Machine-learning estimates, not calculations

formula; theory; remark; ideal work of separation [J/m²]
L12 ScRh3(110)/α-V3S(110) interface; estimated r2SCAN+rVV10; -; 4.04
tetragonal TiAlN2(001) [rock salt (100)]/orthorhombic SrZrO3(010) interface; estimated r2SCAN+rVV10; this method failed a lab check: work of separation; 2.75